Machine-learning estimates, not calculations

Crystal  Functional  Remark  Work of separation [J/m²]
Ba (110) on V2C (110)  surrogate r2SCAN+rVV10  this method has passed no lab check, and failed one on pairs that react  1.98
rock-salt NdSb (100) on a monoclinic InTaO4 (010) substrate  surrogate r2SCAN+rVV10  this method failed a lab check: work of separation  1.14